Machine-learning estimates for real and hypothetical materials (not simulated directly).

Task: estimate the ML-r2SCAN+rVV10 with HSE06 band edges result for a film of InN (101̄0) on BaMoO₄ (112).
Answer: valence band step from BaMoO₄ to InN 2.74 eV

Task: estimate the ML-r2SCAN+rVV10 with HSE06 band edges result for a film of BiScO₃ (010) on MgO (100).
Answer: valence band step from MgO to BiScO₃ 0.21 eV

Task: estimate the ML-r2SCAN+rVV10 with HSE06 band edges result for a film of La₄O₄Se₃ (010) on Ge (110), fit 2.
Answer: valence band step from Ge to La₄O₄Se₃ -1.60 eV

Q: What does ML-r2SCAN+rVV10 with HSE06 band edges give for P-3m1 SrMg2Sb2(10-11) on I4/mcm SrS2(112), fit 3?
A: The valence band step from SrS₂ to SrMg₂Sb₂ is 0.84 eV.

Task: estimate the ML-r2SCAN+rVV10 with HSE06 band edges result for a film of CaS (100) on Zn₃P₂ (101).
Answer: valence band step from Zn₃P₂ to CaS -2.11 eV

Task: estimate the ML-r2SCAN+rVV10 with HSE06 band edges result for a film of SrBiO₃ (011) on rhombohedral Gd₂O₃ (011̄2) (remark: 4f levels left out).
Answer: valence band step from Gd₂O₃ to SrBiO₃ 1.28 eV

Q: What does ML-r2SCAN+rVV10 with HSE06 band edges give for a film of TiO₂ (101) (I4₁/amd) on Rb₂SnCl₆ (111), fit 2?
A: The valence band step from Rb₂SnCl₆ to TiO₂ is -0.20 eV.

Q: What does ML-r2SCAN+rVV10 with HSE06 band edges give for a film of AlP (110) on AgCl (100)?
A: The valence band step from AgCl to AlP is 1.20 eV.

Q: What does ML-r2SCAN+rVV10 with HSE06 band edges give for Fm-3m KCl(100) on I-42d CuGaS2(101)?
A: The valence band step from CuGaS₂ to KCl is -2.47 eV.

Task: estimate the ML-r2SCAN+rVV10 with HSE06 band edges result for a film of K₂Se₃ (010) on CaF₂ (110).
Answer: valence band step from CaF₂ to K₂Se₃ 4.83 eV

Q: What does ML-r2SCAN+rVV10 with HSE06 band edges give for P21 Te2O5(001) on Fd-3m ZnAl2O4(100)?
A: The valence band step from ZnAl₂O₄ to Te₂O₅ is 0.38 eV.

Task: estimate the ML-r2SCAN+rVV10 with HSE06 band edges result for a film of Nd₂O₂Se (011̄1) on PbS (100) (remark: 4f levels left out).
Answer: valence band step from PbS to Nd₂O₂Se -0.87 eV

Q: What does ML-r2SCAN+rVV10 with HSE06 band edges give for a film of SrCl₂ (111) on hexagonal GaN (101̄0)?
A: The valence band step from GaN to SrCl₂ is -1.81 eV.

Q: What does ML-r2SCAN+rVV10 with HSE06 band edges give for a film of FeBO₃ (101̄1) on As₂Se₃ (010)?
A: The valence band step from As₂Se₃ to FeBO₃ is -2.33 eV.

Q: What does ML-r2SCAN+rVV10 with HSE06 band edges give for a film of MgAl₂O₄ (100) on ZnO (101̄0)?
A: The valence band step from ZnO to MgAl₂O₄ is -1.34 eV.

Q: What does ML-r2SCAN+rVV10 with HSE06 band edges give for a film of CaO (100) on SnF₄ (001)?
A: The valence band step from SnF₄ to CaO is 4.72 eV.